Surrogate-model predictions

With estimated HSE06, we obtain for the V_Zn-Na_i complex in crystalline InGaZnO4, with Ga and Zn ordered in rows (remark: shallow levels aren't counted) a +2/+1 charge-state transition energy above the VBM of 0.6 eV.

Calculations on a nearest-neighbor pair of a N atom at an interstitial site and Zr at a Ga site in α-GaN with ML-estimated HSE06 (remark: shallow levels aren't counted) yield a thermodynamic charge transition level (+1/0) from the valence band of 1.7 eV.